# A fitted model's guesses for possibly hypothetical materials

According to ML-r²SCAN+rVV10, a bilayer of WFeCl5 (remark: this method failed a lab check) has a work of separation of 0.214 J/m². According to ML-r²SCAN+rVV10, a bilayer of Sr3Co2O5Br2 (remark: this method failed a lab check) has a work of separation of 0.315 J/m². According to ML-r²SCAN+rVV10, a bilayer of NbMnTe3 (remark: this method failed a lab check) has a work of separation of 0.341 J/m². At the ML-r²SCAN+rVV10 level, bilayer TiVS4 (remark: this method failed a lab check) shows a work of separation of 0.345 J/m². According to ML-r²SCAN+rVV10, a bilayer of HgCuAsBr (remark: this method failed a lab check) has a work of separation of 0.347 J/m². At the ML-r²SCAN+rVV10 level, a bilayer of V2NiSe4 (remark: this method failed a lab check) shows a work of separation of 0.375 J/m². According to ML-r²SCAN+rVV10, a bilayer of Ti2PSe2 (remark: this method failed a lab check) has a work of separation of 0.374 J/m². At the ML-r²SCAN+rVV10 level, a bilayer of Ir3S4Cl (remark: this method failed a lab check) shows a work of separation of 0.413 J/m². At the ML-r²SCAN+rVV10 level, a bilayer of CrAgP2Se6 (remark: this method failed a lab check) shows a work of separation of 0.262 J/m². At the ML-r²SCAN+rVV10 level, a bilayer of InOI (remark: this method failed a lab check) shows a work of separation of 0.227 J/m². According to ML-r²SCAN+rVV10, a bilayer of Ni(OH)2 (remark: this method failed a lab check) has a work of separation of 0.643 J/m². At the ML-r²SCAN+rVV10 level, a bilayer of Pb2Sb2S5 (remark: this method failed a lab check) shows a work of separation of 0.297 J/m².